# Surrogate-model predictions for materials that may not exist (not first-principles results)

## Zn10TeP14Se44 (I41/acd), Se on Zn's site
ML-DFT-HSE06 results
remark: further charges may be stable
charge-state transition level (0/1-) referenced to the VBM: 1.4 eV

## β-Al1.5Ga0.5O3/β-Al0.25In0.5Ga1.25O3 on β-Al0.25In0.5Ga1.25O3(−201)
an ML model of a dielectric-dependent hybrid with spin–orbit coupling results
remark: this method failed a lab check
electron barrier from β-Al1.5Ga0.5O3 into β-Al0.25In0.5Ga1.25O3: -1.0 eV

## a-Si0.38Te0.34Ga0.28
ML-r²SCAN with HSE06's shift results
remark: a learned potential made the glass; this method failed a lab check
predicted optical gap E_opt from Tauc extrapolation: 0.9 eV

## monoclinic CsHgI3 (C2/m, monoclinic)
ML-DFT-HSE06 results
predicted VBM–CBM gap: 2.6 eV

## Ti2Be3Zn (P63/mmc)
ML-DFT-r2SCAN results
ρ(300 K): 32 μΩ-cm

## InAlSe2 (Pmmm)
ML-DFT-r2SCAN results
free-carrier plasma frequency: 1.6 eV

## CaTiO3 (Pm-3m)
ML-r²SCAN+rVV10, averaged at 300 K results
average hole effective mass: 1.6 m₀

## monoclinic ordered Mg0.5Zn0.5GeBr2F2 (C2/m, monoclinic)
ML-DFT-HSE06 results
high-frequency dielectric constant ε_∞: 3.5

## amorphous P0.6Si0.4O2.3/GaN heterojunction
ML-r²SCAN with hybrid band edges results
remark: a learned potential made the glass; this method failed a lab check
electron injection barrier: 4.6 eV

## trigonal ZrMg (P-3m1, trigonal), migration of the Mg vacancy, path: the easiest
ML-r²SCAN on a learned potential's paths results
migration barrier: 0.4 eV

## triclinic CsMnO4 (P1, triclinic)
ML-DFT-r2SCAN results
high-frequency dielectric constant ε_∞: 2.8

## triclinic Cu3Mo2O9 (P-1, triclinic), (010) surface plane
ML-DFT-r2SCAN results
specific surface energy: 0.4 J/m2

## orthorhombic HfMg2Au (Cmcm, orthorhombic)
ML-DFT-r2SCAN results
free-carrier plasma frequency: 3.6 eV

## monolayer BiOCl on Hf(0001)
ML-r²SCAN+rVV10 results
unrelaxed work of separation W_sep: 3.9 J/m2

## orthorhombic Sc6Pd5Al (Cmmm, orthorhombic)
ML-DFT-r2SCAN results
heat of formation: -0.8 eV/atom

## Cs4BaSr3Sb3AsO12 (P3)
ML-DFT-r2SCAN results
r2SCAN-BTE orientationally averaged lattice thermal conductivity at 300 K in the isotopically pure limit: 0.8 W/(m K)